Estimates, from a fitted model

Columns: ML-estimated band gap energy [electron volts]; ML-estimated Debye temperature [K]
CoH6PO6: 4.0 474
Pr4Ge3Se6O6: 2.4 260
Li0.9Zn0.1Ge1.97Ga0.03N3: 3.7 629
Mg2HN: 2.7 703
Cu(ClO3)2 (Pbca, no. 61): 3.3 245
AlInF6: 8.1 405
NiSi2(ON)2: 3.5 659
PrP2S6Au: 2.3 222
La0.4Y3.6GaBiS9: 2.0 290
GaHClN: 4.7 313
Ag0.65Bi0.1125In0.3375I2: 2.0 106
LiZn2AlO4: 4.8 512
CuCr0.02Al0.98F4 (P-42c): 4.3 404
MnGeS4Ag2: 2.3 229
Ba2Nb2O7: 3.8 372
Zn2WO5: 3.6 362
LiZn2GaSe4: 2.9 269
H10AuGa6Cl: 3.4 222
Ga1.13Sb0.87Se0.3: 0.68 266
ordered Cd0.5Hg0.5Te: 0.38 144
Ti0.99Ni0.01O2 (I41/amd, no. 141): 3.2 605
AgAl0.38Ga0.62O2: 2.7 409
AgCd2InS4 (I-42m, no. 121): 1.8 208
Ba2Hg6Se15Sn3Zn: 1.5 159
Ba2As0.76Bi1.24Se5: 1.1 188
Na1.6K0.4SO4: 7.3 420
(PH4)2SnCl6: 4.3 184
CuSc2O4: 1.9 520
Sn0.96Ge0.04Se2 (P-3m1, no. 164): 1.1 180
Rb2TaPb2Cl11: 3.8 134
NdAgO2 (P21/c, no. 14): 3.3 256
SbAsS4 (P-1, no. 2): 2.0 204